Surrogate-model predictions

We ran ML-estimated HSE06 hybrid DFT on Na on Ga's site next to Ti on Ga's site in wurtzite GaN [P63mc] and found that its binding energy (positive if they attract) (Na_Ga(-2) + Ti_Ga(+1) → Na_Ga–Ti_Ga(-1)) is 1.24 eV.

We ran ML-estimated HSE06 hybrid DFT on the Te_N–Mg_Al center in 2H-aluminum nitride (remark: shallow levels aren't counted) and found that its transition level above valence band (+1/0) is 1.45 eV.

When the Sb_Si–P_O center in zircon-type ZrSiO4 is calculated with ML-HSE06 hybrid DFT, the binding energy (positive if they attract) (P_O(-1) + Sb_Si(-1) → P_O–Sb_Si(-2)) is 0.44 eV.

We ran surrogate HSE06 hybrid DFT on the Na_i–Be_i center in diamond cubic silicon [Fd-3m] and found that its binding energy (positive if they attract) (Be_i(0) + Na_i(+1) → Be_i–Na_i(+1)) is 0.41 eV.